Neural-network predictions for known or invented materials (not calculations).

At the ML-r²SCAN+rVV10 with HSE06 band edges level, the cubic C(100)/cubic BaSnO3(110) heterointerface shows a conduction band offset ΔEc (positive if lower in the substrate) of 4.62 eV. According to ML-r²SCAN+rVV10, Ca2YbTe3 (#164) has a Re(ε) at 633 nm of 6.9. According to ML-r2SCAN, W6NiTe2 (#189) has a longitudinal sound velocity of 3.55 km/s. According to ML-r2SCAN, Sr4Ir3O10 (#64) has an energy width ΔE of the hyperbolic window of 0.246 eV.